# ML estimates

Formula	Symmetry	System	Theory	Surface energy γ [J/m^2]
B₂S₃ (boron sulfide)	P-4, no. 81	(103) facet	ML-r2SCAN+rVV10	0.47